Surrogate-model predictions

[surrogate r²SCAN+rVV10] gallium fluoride (0001) deposited on tin niobate (100): interfacial work of separation = 0.48 J/m²
[surrogate r²SCAN+rVV10] boron(01-12) deposited on GeAsSe(001): interfacial work of separation = 1.95 J/m²